A fitted model's guesses (not calculations):

ML-r2SCAN run on a-Ni37P35Pt15Au13 (remark: a learned potential made the glass; the modulus is about 15% above a fully relaxed glass's) finished: E = 89 GPa
ML-r2SCAN+rVV10 run on melt-quenched amorphous Ge50Se29Te11In10 (remark: a learned potential made the glass) finished: E = 40.8 GPa
ML-r2SCAN+rVV10 run on amorphous Hf61W35La4 oxide (remark: a learned potential made the glass) finished: E = 83 GPa
ML-r2SCAN+rVV10 run on melt-quenched amorphous Sb40Ti31K29 (remark: a learned potential made the glass) finished: E = 30.5 GPa
ML-r2SCAN+rVV10 run on melt-quenched amorphous TeO2-Al2O3 (molar ratio 86.4:13.6) (remark: a learned potential made the glass) finished: E = 50.4 GPa
ML-r2SCAN+rVV10 run on amorphous C43Si57 at 2.413 g/cm³ (remark: a learned potential made the glass) finished: E = 183 GPa
ML-r2SCAN+rVV10 run on amorphous Hf50Lu34Si16 oxynitride with 13% N (remark: a learned potential made the glass) finished: E = 130 GPa
ML-r2SCAN run on a-Fe65Ba26P9 (remark: a learned potential made the glass; the modulus is about 15% above a fully relaxed glass's) finished: E = 42.6 GPa
ML-r2SCAN+rVV10 run on melt-quenched amorphous HfO2-Nb2O5-Y2O3 (molar ratio 63:30.1:6.8) (remark: a learned potential made the glass) finished: E = 108 GPa
ML-r2SCAN+rVV10 run on melt-quenched amorphous SiO2-Al2O3-ZrO2 (molar ratio 75.4:19.8:4.8) (remark: a learned potential made the glass) finished: E = 79 GPa
ML-r2SCAN+rVV10 run on melt-quenched amorphous Ti0.49Ca0.27Hf0.24O0.88N0.56 (remark: a learned potential made the glass) finished: E = 125 GPa
ML-r2SCAN+rVV10 run on melt-quenched amorphous Al2O3-TiO2-ZrO2 (molar ratio 62.6:21.1:16.3) (remark: a learned potential made the glass) finished: E = 155 GPa
ML-r2SCAN+rVV10 run on melt-quenched amorphous Sb67Te33 (remark: a learned potential made the glass) finished: E = 26.1 GPa
ML-r2SCAN+rVV10 run on melt-quenched amorphous Zr0.78Nb0.12Si0.1O1.88N0.12 (remark: a learned potential made the glass) finished: E = 129 GPa
ML-r2SCAN run on a-Fe63P22B15 (remark: a learned potential made the glass; the modulus is about 15% above a fully relaxed glass's) finished: E = 165 GPa
ML-r2SCAN+rVV10 run on amorphous B73Ni14H13 at 1.886 g/cm³ (remark: a learned potential made the glass) finished: E = 169 GPa
ML-r2SCAN+rVV10 run on melt-quenched amorphous Si0.8Al0.2O1.38N0.35 (remark: a learned potential made the glass) finished: E = 108 GPa
ML-r2SCAN+rVV10 run on melt-quenched amorphous W67H33 (ρ = 2.452 g/cm³) (remark: a learned potential made the glass) finished: E = 282 GPa
ML-r2SCAN+rVV10 run on amorphous Ti59Al41 oxide (remark: a learned potential made the glass) finished: E = 140 GPa
ML-r2SCAN+rVV10 run on melt-quenched amorphous Te69Al31 (remark: a learned potential made the glass) finished: E = 24.3 GPa
ML-r2SCAN+rVV10 run on melt-quenched amorphous C68H22Al10 (ρ = 2.128 g/cm³) (remark: a learned potential made the glass) finished: E = 181 GPa
ML-r2SCAN run on amorphous Mo53Ni31Si9Co7 (remark: a learned potential made the glass; the modulus is about 15% above a fully relaxed glass's) finished: E = 173 GPa
ML-r2SCAN+rVV10 run on melt-quenched amorphous Ga2O3/ZnO-doped In2O3 (13.2 mol% Ga2O3 and 11.3 mol% ZnO) (remark: a learned potential made the glass) finished: E = 109 GPa
ML-r2SCAN+rVV10 run on amorphous Ti56Al29Zn15 oxide (remark: a learned potential made the glass) finished: E = 128 GPa